Estimates, from a fitted model

Table. ML-estimated highest optical mode frequency [cm⁻¹].
RbFeBr3: 224
Cs2I2O15Rh6: 730
AgYS2 (R-3m): 290
LiBi(SiO3)2: 1075
GaAs0.39P0.61: 371
K2Cr7H5O14 (P21/c): 1604
B3GeO: 1256
HfSb12: 173